SrZnS2 (11-20) surface [No. 186] by ML-DFT (r2SCAN) → surface formation energy 0.46 J/m2
crystalline MoTi–ZrO2 interface, with 2 O/nm² at the interface by ML-DFT (r2SCAN) (remark: a learned potential made the glass; this method failed a lab check) → EWF 3.69 eV
SrIr2Zn2 (001) surface [No. 139] by ML-DFT (r2SCAN) → surface formation energy 1.03 J/m2
Sr4Cd2As2Te3 [P-3m1], neutral Te vacancy, Te-rich by ML-r2SCAN+rVV10 → formation energy 4.38 eV
CaLa2Sn3Bi5Cl [No. 3] by ML-hybrid DFT (HSE06) → estimated electronic band gap 0.00 eV
Ga2O3(0001) (corundum type)/Pt3Sn(111) interface by ML-r2SCAN+rVV10 with HSE06 band edges → φBn 2.14 eV
P6/mmm LaCu2(10-11) on I-42d AgGaSe2(110) by ML-r2SCAN+rVV10 with HSE06 band edges (remark: this method failed a lab check) → φBn 0.07 eV
Tm(SeO3)N (010) surface [No. 62], from the bulk band edges by ML-hybrid DFT (HSE06) (remark: 4f levels left out) → ionization potential (IP) 7.81 eV
K8SiGe3As8 [No. 69] by ML-r2SCAN+rVV10 → bulk modulus 22.2 GPa
amorphous As19S81 by ML-r2SCAN+D3 (remark: a learned potential made the glass) → estimated band gap excluding tail states 2.24 eV
RuO2/InGaP2(001) by ML-r2SCAN with HSE06 band edges (remark: this method failed a lab check) → φBn 0.93 eV
Na3IrOs2Si2O12 [No. 4] by ML-hybrid DFT (HSE06) → ΔEf -1.71 eV per atom